Ca6ZrO8 [Fm-3m] / ML-r2SCAN / mean lattice thermal conductivity with one isotope of each element at 300 K by the Boltzmann equation in r2SCAN: 8 W/(m K)
Li8As2Te [R-3m, no. 166], at 300 K / ML-r2SCAN / isotopically pure lattice thermal conductivity: 2.1 W/(m K)
Rb6Li2Cu4Te3S3 [Amm2, no. 38], at 300 K / ML-r2SCAN+rVV10 / isotopically pure lattice thermal conductivity: 0.7 W/(m K)
In4SbP3 [P-43m], temperature: 300 / ML-r2SCAN+rVV10 / mean lattice thermal conductivity with one isotope of each element at 300 K by the Boltzmann equation in r2SCAN: 21 W/(m K)
Hf3Zr3Sc4N12 [C2/m, no. 12] / ML-r2SCAN / mean lattice thermal conductivity with one isotope of each element at 300 K by the Boltzmann equation in r2SCAN: 10 W/(m K)
YP3N6 [Fdd2, no. 43], temperature: 300 / ML-r2SCAN / mean lattice thermal conductivity with one isotope of each element at 300 K by the Boltzmann equation in r2SCAN: 10 W/(m K)
In3Al3SiS8 [P4_222, no. 93], at 300 K / ML-r2SCAN+rVV10 / isotopically pure lattice thermal conductivity: 0.9 W/(m K)
SrCa7Cd16Hg16Te40 [P2_1/m, no. 11], at 300 K / ML-r2SCAN+rVV10 / isotopically pure lattice thermal conductivity: 0.4 W/(m K)